## U2P2O11 [P2_1/c, monoclinic]
ML-r2SCAN meta-GGA results
elastic constant (C44): 31 GPa

## Ti3Si4Ga [P4/mmm]
ML-r2SCAN meta-GGA results
elastic constant (C44): 107 GPa

## VMoTe4 [Cm]
ML-r2SCAN meta-GGA results
elastic constant (C44): 25 GPa

## V5B2 [Cmmm]
ML-r2SCAN meta-GGA results
elastic constant (C44): 137 GPa

## BaZn(BO3)2 [R-3]
ML-r2SCAN meta-GGA results
elastic constant (C44): 26 GPa

## BaAuYTe3 [Cc, monoclinic]
ML-r2SCAN+rVV10 results
elastic constant (C44): 16 GPa

## Sr5CdSe6 [P-62m]
ML-r2SCAN+rVV10 results
elastic constant (C44): 26 GPa

## Mg8RhSn2 [Immm, orthorhombic]
ML-r2SCAN meta-GGA results
elastic constant (C44): 26 GPa

## Ta5CPd4 [P4/mmm, tetragonal]
ML-r2SCAN meta-GGA results
elastic constant (C44): 97 GPa

## Ti2CB2 [P4/mnc, tetragonal]
ML-r2SCAN meta-GGA results
elastic constant (C44): 211 GPa

## Cu4ZrO4 [P2/c]
ML-r2SCAN meta-GGA results
elastic constant (C44): 20 GPa

## BaPdCuPt [F-43m]
ML-r2SCAN meta-GGA results
elastic constant (C44): 21 GPa

## TmBe13 [Fm-3c]
ML-r2SCAN meta-GGA results
elastic constant (C44): 127 GPa

## Ba6NaSb9As3Pd3 [Fmmm]
ML-r2SCAN meta-GGA results
elastic constant (C44): 19 GPa

## PrRu2In2 [I4/mmm, tetragonal]
ML-r2SCAN meta-GGA results
elastic constant (C44): 34 GPa

## CaCrBi2 [I4/mmm, tetragonal]
ML-r2SCAN+rVV10 results
elastic constant (C44): 22 GPa

## TiN2O2 [P2_1/m, monoclinic]
ML-r2SCAN+rVV10 results
elastic constant (C44): 11 GPa

## In4Sb4Te9Se3O4 [P1]
ML-r2SCAN+rVV10 results
elastic constant (C44): 13 GPa

## ScMgZnGe2 [I-4m2, tetragonal]
ML-r2SCAN meta-GGA results
elastic constant (C44): 30 GPa

## BaFe2GaGe [Imm2, orthorhombic]
ML-r2SCAN meta-GGA results
elastic constant (C44): 36 GPa

## InSbSe [P1, triclinic]
ML-r2SCAN+rVV10 results
elastic constant (C44): 14 GPa

## Y2TiO5 [Cmc2_1, orthorhombic]
ML-r2SCAN meta-GGA results
elastic constant (C44): 53 GPa

## NiMnMgS3 [C2/m]
ML-r2SCAN+rVV10 results
elastic constant (C44): 40 GPa

## BaSrSn2Se2S2 [P-6c2]
ML-r2SCAN+rVV10 and r2SCAN results
elastic constant (C44): 20 GPa

## CaCoAuGe2 [I-4m2, tetragonal]
ML-r2SCAN meta-GGA results
elastic constant (C44): 45 GPa

## Cu2CoF5 [Cmcm]
ML-r2SCAN+U results
elastic constant (C44): 12 GPa

## KMo2(P2O7)2 [P-1]
ML-r2SCAN+U results
elastic constant (C44): 37 GPa

## Rb2IrF6 [P-3m1, trigonal]
ML-r2SCAN meta-GGA results
elastic constant (C44): 15 GPa

## Ba3BiO5 [P4/m, tetragonal]
ML-r2SCAN meta-GGA results
elastic constant (C44): 32 GPa

## LaPd4Au [F-43m, cubic]
ML-r2SCAN meta-GGA results
elastic constant (C44): 46 GPa

## Ni3Gd2Al3 [Immm, orthorhombic]
ML-r2SCAN meta-GGA results
elastic constant (C44): 59 GPa

## YMg2Pd [Cmcm, orthorhombic]
ML-r2SCAN meta-GGA results
elastic constant (C44): 32 GPa